ML estimates.

rhombohedral CaPb3Br8 (space group R-3m, rhombohedral); ML-r²SCAN+rVV10; predicted bandgap 3.12 eV